Task: estimate the ML-RPBE result for a (10$\bar{1}$0) slab of Pd$_{12}$Tm$_{2}$As$_{7}$ [P$\bar{6}$].
Answer: E$_{ads}$ of OH (RPBE) -0.83 eV